Surrogate-model predictions

β-Ga2O3 [C2/m], As on O's site next to interstitial Li by ML-HSE06 => binding energy associated with As_O(+1) + Li_i(+1) → As_O–Li_i(+2) -0.05 eV
wurtzite AlN, As on N's site next to Ti on Al's site by ML-estimated HSE06 => binding energy (positive if they attract) (As_N(+3) + Ti_Al(+1) → As_N–Ti_Al(+4)) -0.98 eV